The point defect V_Mg in MgSnN2 (magnesium tin nitride) in #92 was studied in ML-HSE06 (remark: further charges may be stable), where its transition level above valence band (0/-1) equals 1.34 eV.